Estimates for ideal, clean interfaces

orthorhombic CoGe₂(110)/3C-Ag(111) stack
functional: ML-estimated r2SCAN+rVV10
work of separation: 1.98 J/m²

hexagonal HfB₂(0001)/hexagonal Zn(0001) stack
functional: ML-estimated r2SCAN+rVV10
work of separation: 3.42 J/m²

hexagonal Co(101̄1)/cubic LaCd(100) stack
functional: ML-estimated r2SCAN+rVV10
work of separation: 3.26 J/m²

W5Si3-type V₅Si₃(101)/hexagonal Nb₃S₄(101̄0) stack
functional: ML-estimated r2SCAN+rVV10
work of separation: 2.58 J/m²